1. Pt3Nb on an amorphous SiO2 substrate: ML-r2SCAN meta-GGA (remark: a learned potential made the glass) unrelaxed Wad 0.66 J m-2